Machine-learning estimates, not calculations

When Br on O's site next to interstitial Mn in monoclinic HfO2 [P21/c] is calculated with ML-predicted HSE06, the charge-neutral pair binding energy is 1.47 eV.